Surrogate-model predictions

| formula | method | remark | interfacial work of separation [J m-2] |
|---|---|---|---|
| Pm-3m FeNi3(110) on Pm-3m HfIr3(110) | ML-estimated r2SCAN+rVV10 | - | 4.38 |
| Mo$_{3}$Ge(100) deposited on hexagonal YSi$_{2}$(11-20) | ML-estimated r2SCAN+rVV10 | - | 3.19 |
| Cu$_{2}$O(110) deposited on B$_{6}$P(10-11) | ML-estimated r2SCAN+rVV10 | - | 1.85 |
| AlB$_{2}$(10-12) deposited on CdSiAs$_{2}$(101) | ML-estimated r2SCAN+rVV10 | this method failed a lab check: work of separation | 0.91 |
| Re(0001) deposited on AlO$_{2}$H(100) | ML-estimated r2SCAN+rVV10 | this method failed a lab check: work of separation | 0.58 |
| Ti$_{3}$Ge(110) deposited on Ti(0001) | ML-estimated r2SCAN+rVV10 | - | 3.85 |
| PdCu$_{3}$(111) deposited on CuMnAs(001) | ML-estimated r2SCAN+rVV10 | - | 3.32 |
| RuO$_{2}$(100) deposited on SrBi$_{2}$O$_{4}$(100) | ML-estimated r2SCAN+rVV10 | this method failed a lab check: work of separation | 0.53 |